## PuO2Cl2 in Pnma, #62
ML-r2SCAN meta-GGA results
highest polar longitudinal frequency: 1021 cm-1

## Ba(IO3)2 in Pa-3
ML-r2SCAN meta-GGA results
highest polar longitudinal frequency: 803 cm-1

## Ca5Ag2Au2SeO12 in I-4, #82
ML-r2SCAN meta-GGA results
highest polar longitudinal frequency: 737 cm-1

## Li2B2S5 in Cmcm, #63
ML-r2SCAN meta-GGA results
highest polar longitudinal frequency: 998 cm-1

## Al3SbO7 in P-1, #2
ML-r2SCAN meta-GGA results
highest polar longitudinal frequency: 914 cm-1

## BaSrP2F14 in Cm, #8
ML-r2SCAN meta-GGA results
highest polar longitudinal frequency: 948 cm-1

## NiGaIO6 in P-31c, #163
ML-r2SCAN meta-GGA results
highest polar longitudinal frequency: 738 cm-1

## Nd2Cd6S9 in P-31m, #162
ML-r2SCAN and r2SCAN+rVV10 results
highest polar longitudinal frequency: 324 cm-1

## yttrium metaphosphate (YP3O9) in Cc, #9
ML-r2SCAN meta-GGA results
highest polar longitudinal frequency: 1341 cm-1

## AgRh2S4 in P2/m, #10
ML-r2SCAN meta-GGA results
highest polar longitudinal frequency: 389 cm-1

## Zr7BeSe15 in P1, #1
ML-r2SCAN+rVV10 and r2SCAN results
highest polar longitudinal frequency: 477 cm-1

## Ta2Pt3Se8 in Pbam
ML-r2SCAN meta-GGA results
highest polar longitudinal frequency: 267 cm-1